ZrB12 on ZnSe(001) by ML-r2SCAN => interface energy E_int 1.49 J/m²
P-4m2 CdZnTe2(001) [zincblende (100)] on Ibam SiS2(010) by ML-r2SCAN+rVV10 (remark: this method failed a lab check) => ideal work of separation 0.19 J/m²
ZrCr2 on ZnO(000-1) by ML-r2SCAN => interface energy E_int -3.30 J/m²
2L-VGeTe₃ by ML-r2SCAN+rVV10 (remark: this method failed a lab check) => W_sep 0.299 J/m²
Sr2RhH5 (I4mm) by ML-r2SCAN => ΔHf -0.65 eV/atom
junction between β-Al₀.₇₅In₀.₅Ga₀.₇₅O₃ and β-Al₁.₂₅In₀.₅Ga₀.₂₅O₃, strained to β-AlGaO₃ (−201) by an ML model of a dielectric-dependent hybrid + spin-orbit coupling (remark: this method failed a lab check) => hole barrier from β-Al₀.₇₅In₀.₅Ga₀.₇₅O₃ into β-Al₁.₂₅In₀.₅Ga₀.₂₅O₃ 0.20 eV
Cs₆H₄O (Cmcm) by ML-HSE06 => estimated E_gap 2.93 eV
film of SrZrN₂(10-14) (R-3m) on Si(100) (Fd-3m) by ML-r2SCAN+rVV10 with HSE06 band edges => hole barrier from SrZrN₂ into Si -0.80 eV
ZnAlSbTe (R3m), Ni on Zn's site by ML-r2SCAN+rVV10 with HSE06 band edges (remark: further charges may be stable) => charge-state transition level (0/-) referenced to the VBM 0.82 eV
Na₆La₃₁CrOs₁₀Pb₄ (Cmmm) by ML-r2SCAN => ΔHf -0.22 eV/atom
BiSb₇Te₁₂ (C2/m), Bi-site Pb (PbBi), in the growth that favours it most by ML-r2SCAN+rVV10 with HSE06 band edges (remark: further charges may be stable) => energy of defect formation with the Fermi level at the gap centre -0.25 eV
NaLi₃S₂ (P-3m1) by ML-HSE06 => estimated E_gap 4.38 eV
K₂NpMoO₆ (P6₃mc) by ML-r2SCAN (remark: without LO-TO splitting) => highest optical phonon frequency at Γ 831 cm⁻¹
C₁₃H₁₉NO₇ (P2₁) by ML-r2SCAN+rVV10 => average electron effective mass 10.3 mₑ
bilayer Ti2PS2 by ML-r2SCAN+rVV10 (remark: this method failed a lab check) => W_sep 0.371 J/m²
Al(100) (Fm-3m)/CuInTe₂(001) (I-42d) contact by ML-r2SCAN+rVV10 with HSE06 band edges (remark: this method failed a lab check) => n-SBH 0.52 eV
CdGa₁₈As₁₈S (P1) by ML-r2SCANh (remark: without LO-TO splitting) => highest optical phonon frequency at Γ 301 cm⁻¹
Mg₂TeSe (01-12) (R3m) by ML-r2SCAN+rVV10 => surface energy σ 0.52 J/m²
largely disordered AgSi on amorphous ZrO2 with 4.5 O/nm² between them by ML-r2SCAN (remark: a learned potential made the glass) => ideal work of separation with unrelaxed surfaces 3.28 J/m²
a-Ge₁₇Sb₅S₇₄Te₄ by ML-r2SCAN+D3 (remark: a learned potential made the glass) => estimated energy gap excluding band tails 2.05 eV
boron oxide (B₂O₃) (P-42₁c), O vacancy hopping, ion charge: -2, path: the easiest by ML-r2SCAN on a learned potential's paths => E_mig 1.79 eV
Rb₂Se₃(110) (Cmc2₁) covered by Mo(110) (Im-3m) by ML-r2SCAN+rVV10 (remark: this method failed a lab check) => ideal work of separation 2.24 J/m²
Ge2AgIn2 (Amm2) by ML-r2SCAN => plasma frequency 5.38 eV
a-As₁₀Si₁₃Se₇₇ by an ML model of a learned potential => density 3.72 g/cm3
CsZnH₃ (P2₁/c) by ML-r2SCAN => ε(0) 7.0
iridium (Ir) (Fm-3m), dilute limit of Mn doping by ML-r2SCAN => solution energy relative to the elemental solute -0.92 eV
amorphous Si77P15La8 oxide by ML-r2SCAN with HSE06's shift (remark: a learned potential made the glass; this method failed a lab check) => estimated Tauc optical gap 6.87 eV
Bi₂NSeF (C222₁), at 300 K by ML-r2SCAN => isotopically pure κph 1.22 W/m·K
Ba₂CdAu₂ (Ibam) by ML-r2SCAN => plasma frequency 2.76 eV
I-4 Cu2ZnSnS4(001) on Amm2 BaTiO3(010) by ML-r2SCAN+rVV10 (remark: this method failed a lab check) => ideal work of separation 0.93 J/m²
film of SrS(100) (Fm-3m) on HfS₂(0001) (P-3m1) by ML-r2SCAN+rVV10 with HSE06 band edges => hole barrier from SrS into HfS₂ 1.15 eV
amorphous SiO₂/HfO₂ gate stack with 75% Dy–25% Ge oxide dipole layer by ML-r2SCAN (remark: a learned potential made the glass; this method failed a lab check; the HfO2 is largely crystalline) => Vt shift -0.312 V